Estimated by a model fitted to DFT

HfZrO4 (Pc), complex of one Cr atom in an interstitial position and substitutional Al on the Hf site at nearest-neighbour separation, an ordered alloy by ML-HSE06 (remark: shallow levels aren't counted) → +5/+3 charge-state transition energy above the VBM 0.78 eV
GaP (F-43m), migration of interstitial Pt, zinc-blende, charge +2 by ML-estimated r2SCAN → migration barrier 1.03 eV
diamond-cubic Ge (Fd-3m), Al_Ge-Te_Ge complex by ML-HSE06 → binding energy in the neutral charge state 1.59 eV
rock-salt MgO, B_Mg-Hf_Mg pair by surrogate HSE06 (remark: shallow levels aren't counted) → ε(0/-1) − E_V 5.87 eV
wurtzite GaN (P63mc), Ti-on-Ga substitution as a nearest neighbour of the Al_Ga substitutional defect by surrogate HSE06 → fixed-charge binding energy for Al_Ga(0) + Ti_Ga(0) → Al_Ga–Ti_Ga(0) 0.01 eV
wurtzite ZnO, mobile interstitial Pd in the +2 charge state by ML-predicted HSE06 → migration barrier 0.88 eV
bixbyite Y2O3, Fe on Y's site next to interstitial O by surrogate HSE06 (remark: shallow levels aren't counted) → +2/+1 transition level relative to the CBM (downward) 5.05 eV
3C-SiC, Be substituting for C in the first coordination shell of the N interstitial by surrogate HSE06 → binding energy of the +1 complex 3.31 eV
2H-WSe2 (P63/mmc), Al-on-W substitution adjacent to Al at a site normally held by W by surrogate HSE06 → charge-neutral pair binding energy 0.78 eV
zinc-blende GaSb, Ga-site Zr with an adjacent Ga vacancy carrying total charge -4 by surrogate HSE06 → energy barrier for diffusion (excluding formation) 2.08 eV
rutile GeO2, nearest-neighbor pair of Se replacing an O atom and C in place of one O atom by estimated HSE06 (remark: shallow levels aren't counted) → ε(-1/-2) above the valence band maximum 3.14 eV
beta-Si3N4 (P63/m), Br on N's site next to C on N's site by ML-predicted HSE06 → defect-pair binding energy for Br_N(+2) + C_N(0) → Br_N–C_N(+2) 0.17 eV
ferroelectric orthorhombic HfO2, Y_Hf-Li_i pair by ML-predicted HSE06 → E_B (neutral) 5.27 eV
monoclinic ZrO2, C interstitial in the first coordination shell of the F_i defect by ML-HSE06 (remark: shallow levels aren't counted) → (+1/0) level measured from the valence band maximum 3.03 eV
diamond (C), As_C-Se_C complex by surrogate HSE06 → binding energy for all-neutral constituents 1.46 eV
wurtzite AlN, nearest-neighbor pair of a Sr_Al substitution and a Ga atom occupying an Al site by ML-estimated HSE06 → binding energy of the 0 complex 0.07 eV
AlAs (F-43m), Br migration by the interstitial mechanism, zinc-blende, charge +1 by ML-r2SCAN → migration barrier 1.33 eV
rhombohedral LiTaO3, In_int(+1) by ML-estimated HSE06 → migration barrier 1.2 eV
TiO2, Mo_Ti with a neighbouring V_Ti [-2], rutile by surrogate HSE06 → migration energy 2.32 eV
bixbyite In2O3, Sb interstitial carrying total charge +1 by ML-predicted r2SCAN → migration barrier 1.22 eV
Si2N2O (Cmc21), complex of substitutional Cl on the N site and the W_Si substitutional defect at nearest-neighbour separation by ML-estimated HSE06 (remark: shallow levels aren't counted) → (+3/+2) level measured from the valence band maximum 1.17 eV
β-Ga2O3, Se atom occupying an O site next to Si at a Ga site by surrogate HSE06 → binding energy with pair and constituents neutral -0.31 eV
hexagonal La2O3, Zn on La's site next to a vacancy of O by ML-predicted HSE06 → charge-conserving binding energy for Zn_La(-1) + v_O(+2) → Zn_La–v_O(+1) 0.95 eV
crystalline InGaZnO4, with Ga and Zn ordered in rows, first-neighbour pair formed by Fe at a site normally held by In and Fe occupying one Zn site by ML-HSE06 (remark: shallow levels aren't counted) → 0/-1 charge-state transition energy above the VBM 2.65 eV